| formula | space group | theory | r2SCAN-calculated average linear thermal expansivity at T = 300 K [×10⁻⁶ K⁻¹] |
|---|---|---|---|
| In2TiWB4O6N4 | P312 | ML-r2SCAN, quasi-harmonic to first order | 6.8 |
| CaGd4Bi4O13 | P4/mmm | ML-r2SCAN, quasi-harmonic to first order | 8.4 |